However they are worded, all statements below give machine-learned estimates of the named method's results, not calculations or measurements. Some random noise has been added.

Within ML-HSE06, the binding energy (isolated defects minus complex) for neutral pair from neutral constituents for a pair made of a vanadium interstitial and Ga substituting for Al in 2H-aluminium nitride comes to about 1.2 eV.
Turning to the Co–Bi complex (Co_Ti–Bi_O) in tetragonal SrTiO3 (I4/mcm), the ML-HSE06 binding energy (positive if they attract) (between neutral defects) amounts to 2.1 eV.
For a system consisting of a nearest-neighbor Cd(Ga)–Bi(P) pair in gallium phosphide (GaP), the ML-HSE06 binding energy (positive if they attract) (between neutral defects) is about 0.11 eV.
For a system consisting of the Al–Na complex (Al_W–Na_i) in tungstenite (WS2) (No. 194), the ML-HSE06 E_bind (positive = bound) for neutral pair from neutral constituents is 1.3 eV.
Estimated binding energy (positive if they attract) (between neutral defects) for Li in an interstitial position complexed with a Mg substitutional in diamond (C) (ML-HSE06): 4.8 eV.
Property: binding energy Eb (energy cost of separating the pair) for neutral defects; system: P_N-Ga_B in hexagonal boron nitride; ML-HSE06 value: about 1.6 eV.
At the ML-HSE06 level, the binding energy of the complex (neutral defects, positive = bound) for the complex formed by a Cl dopant on an O site and an interstitial N atom in anatase O₂Ti is about 1.75 eV.
According to ML-HSE06, the binding energy of the complex for neutral pair from neutral constituents (> 0 is attractive) for the H(i)–Si(O) complex in HfO2 (Pca21, #29) equals 2.88 eV.
[ML-HSE06] The pairing energy (neutral pair from neutral constituents, positive = bound) for C on As's site next to interstitial Nb in zinc-blende GaAs (F-43m) is 1.81 eV.
Density functional theory with ML-HSE06 puts the binding energy of the complex for neutral defects (> 0 is attractive) for the O-Fe pair (O(S)–Fe(i)) in 2H-MoS2 at 0.3 eV.
Here the complex binding energy (energy cost of separating the pair) for neutral defects for a Hf monovacancy neighboring Pd at the Hf position in hafnium silicate (HfSiO4) (#141) is given by ML-HSE06 as 1.3 eV.
The predicted association energy (neutral defects, positive means attraction) for a nearest-neighbor Si(Ge)–Mo(i) pair in α-quartz germania (P3_121), using ML-HSE06, is 0.0 eV.
What does ML-HSE06 give for the E_bind (neutral pair from neutral constituents, positive if bound) of gallium-site silver adjacent to gallium-site tungsten in wurtzite gallium nitride? 1.91 eV.
Note on the first-neighbour pair formed by one hafnium atom in place of a host W atom and an added hafnium atom on top of the layer in monolayer WSe2: pair binding energy (energy of the isolated neutral defects minus that of the neutral pair) with ML-HSE06 is 1.87 eV.
The entry for Fe on Mo's site next to Ni on Mo's site in 2H-MoS2 (P63/mmc) records the ML-HSE06 binding energy (positive if they attract) (between neutral defects) as 0.7 eV.
ML-HSE06 | a pair made of O-site S and vanadium at an interstitial site in cubic Sc2O3 | pairing energy for neutral defects (positive means attraction) | 0.61 eV
Applied to a nearest-neighbor V_O–Ta_Al pair in rhombohedral LaAlO3 (R-3c), ML-HSE06 gives the binding energy (positive if they attract) (between neutral defects) as about 0.4 eV.
Question: For the Hfᵢ–Oᵢ pair in m-HfO₂, what is the binding energy (positive if they attract) (between neutral defects) in ML-HSE06? Answer: 5.3 eV.
